Learned estimates of DFT results for known or invented materials (not calculations)

formula	symmetry	system	theory	remark	result
SnBi3	R-3m	-	ML-r2SCAN+rVV10	-	electronic DOS g(E_F) 0.386 per eV per atom
V8PdW2	C2/m	-	ML-r2SCAN	-	stiffness matrix element C12 165 GPa
Ga2SeO2	Cc	oxygen vacancy (V(O)), growth conditions most conducive to defect formation	ML-r2SCAN+rVV10 with HSE06 band edges	further charges may be stable	energy of formation for net charge -1 with the electron chemical potential at the VBM 3.37 eV
La3Mg5Zn4Sn3Pt7	I4/mmm	-	ML-r2SCAN	-	C_abs/V of a small sphere in water (400–700 nm) 20.9 μm²/μm³